tetragonal SnGaMg4 (P4/mmm) by ML-r2SCAN → estimated band gap 0.00 eV
4H-SiC covered by amorphous Be0.7La0.3O1.15 by ML-r2SCAN with hybrid band edges (remark: a learned potential made the glass; this method failed a lab check) → electron barrier 1.11 eV
CuGa2AsSe2 (I-4m2), I on Se's site by ML-HSE06 (remark: further charges may be stable) → transition level above valence band (+1/0) 0.88 eV
monoclinic VSr2O4 (P21/c) by ML-HSE06 → estimated band gap 2.72 eV
amorphous Si94Sr4Ca2 oxide by ML-r2SCAN (remark: a learned potential made the glass) → formation energy -2.94 eV/atom
PtGe2 contact to SiGe(110) by ML-r2SCAN with HSE06 band edges (remark: this method failed a lab check) → electron barrier 0.88 eV
CaAlTaO5 (C2/c) by ML-r2SCAN (remark: without LO-TO splitting) → highest zone-center phonon 938 cm-1
VPd3 on AlGaAs2(001) by ML-r2SCAN → interface energy 0.27 J/m²
Sr3LaTiNb3O12 (R-3m) by ML-r2SCAN+U → estimated band gap 0.00 eV
a-As0.52Te0.19Se0.29 by an ML model of a learned potential → density 4.67 g/cm³
Ti4InGaN2 (P-6m2) by ML-r2SCAN → shear modulus 111 GPa
amorphous Sb50Si11S19O20 by ML-r2SCAN with HSE06's shift (remark: a learned potential made the glass; this method failed a lab check) → estimated Tauc gap 0.89 eV
hexagonal SnCo4ThCa (P-62m) by ML-r2SCAN → formation energy -0.10 eV/atom
Ru3Hf in contact with amorphous HfSiO4, with 7 interfacial O atoms per nm² by ML-r2SCAN (remark: a learned potential made the glass; this method failed a lab check) → effective work function 5.02 eV
tetragonal ordered Cd0.5Zn0.5SiAs2 (I-4) by ML-HSE06 → electronic permittivity 10.5
LiCl(110) (rock salt structure) with an In(101) overlayer by ML-r2SCAN+rVV10 (remark: this method failed a lab check) → work of separation 0.30 J/m²
orthorhombic ordered CsAl0.5In0.5SiS4 (Pmmn), vacancy on the In sublattice (V_{In}), in the growth environment that most promotes this defect by ML-r2SCAN with HSE06 band edges (remark: further charges may be stable) → formation energy with Fermi level in mid gap 1.82 eV
ZrB12 on GaSb(110) by ML-r2SCAN → interface energy 1.39 J/m²
orthorhombic ordered Ca2Al0.5Ga1.5O5 (Ima2) by ML-G0W0 with spin-orbit coupling → estimated band gap 5.17 eV
a-Ge0.06Sb0.39Se0.55 by ML-r2SCAN (remark: a learned potential made the glass) → static dielectric constant 25.2
Ag2Sb (P4/nmm) by ML-r2SCAN (remark: without LO-TO splitting) → highest zone-center phonon 151 cm-1
amorphous SiO2/HfO2 with an oxide layer of Hg, at 3.6×10¹⁴ cations/cm² by ML-r2SCAN (remark: a learned potential made the glass; this method failed a lab check; the HfO2 is largely crystalline) → threshold shift -0.661 V
cubic VH2(110)/rock-salt KF(100) interface by ML-r2SCAN+rVV10 with HSE06 band edges (remark: this method failed a lab check) → electron barrier 1.68 eV
Cr3Si on GaN(10-10) by ML-r2SCAN with HSE06 band edges (remark: this method failed a lab check) → electron barrier 0.90 eV
amorphous Si79Ta21 oxide by ML-r2SCAN with HSE06's shift (remark: a learned potential made the glass; this method failed a lab check) → estimated Tauc gap 5.53 eV
a-YAlZrHfOxNy (Y:Al:Zr:Hf = 70:11:10:9, O:N = 47:53) by ML-r2SCAN+rVV10 (remark: a learned potential made the glass) → formation energy -2.60 eV/atom
orthorhombic Fe25La2P12 (Pbam), (010) face by an ML model of the study of adsorption in HSE06+D4 (starting from r2SCAN's structures) → adsorption energy of NH3 by HSE06+D4 -1.29 eV
monoclinic CdSeO4·H2O (P21/c), (001) face by ML-r2SCAN → surface energy 0.38 J/m2
amorphous Si92P8 oxynitride with 22% N by ML-r2SCAN+rVV10 (remark: a learned potential made the glass) → density 2.44 g/cm³
tetragonal GaBe2LiO4 (I-42m) by ML-r2SCAN → static dielectric constant 7.3
a-Al0.69P0.31O1.81 by ML-r2SCAN+rVV10 (remark: a learned potential made the glass) → density 2.81 g/cm³
a-Ge0.52Te0.48 by ML-r2SCAN+rVV10 (remark: a learned potential made the glass) → Young's modulus 31.3 GPa